Machine-learning estimates, not calculations

orthorhombic yttrium trifluoride (Pnma), diffusion of interstitial Cr, doubly positive; estimated r2SCAN; migration barrier: 1.55 eV
bulk 2H-tungsten diselenide (P6<sub>3</sub>/mmc), diffusion of interstitial Ta, singly negative; ML-estimated r2SCAN; migration barrier: 1.63 eV
SnO2 (P42/mnm), W migration by the vacancy mechanism, rutile, on Sn's site, paired with a vacancy of Sn, charge -3; ML-estimated r2SCAN; migration barrier: 3.71 eV
zinc-blende cadmium telluride (F-43m), diffusion of interstitial La, triply positive; surrogate r2SCAN; migration barrier: 1.08 eV
zinc-blende gallium(III) arsenide (F-43m), diffusion of interstitial Ta, doubly positive; ML-predicted r2SCAN; migration barrier: 1.89 eV
3C-silicon carbide (F-43m), vacancy-assisted diffusion of substitutional Ni on C sites, net charge 0; ML-estimated HSE06; migration barrier: 5.2 eV
rock-salt tantalum monocarbide (Fm-3m), vacancy-assisted diffusion of substitutional Cu on C sites; ML-predicted r2SCAN; migration barrier: 3.99 eV
zinc-blende ZnTe (F-43m), diffusion of interstitial Zr, doubly positive; ML-estimated r2SCAN; migration barrier: 1.5 eV
ZrO2 (P42/nmc), Ge migration by the interstitial mechanism, tetragonal, charge +4; ML-predicted HSE06; migration barrier: 2.47 eV
zinc-blende gallium(III) phosphide (F-43m), diffusion of interstitial Pd, net charge 0; surrogate r2SCAN; migration barrier: 0.48 eV
Al2O3 (C2/m), P migration by the interstitial mechanism, θ-phase, charge +1; surrogate r2SCAN; migration barrier: 0.71 eV
orthorhombic disilicon dinitride oxide (Cmc2<sub>1</sub>), diffusion of interstitial Mg, net charge 0; surrogate r2SCAN; migration barrier: 0.69 eV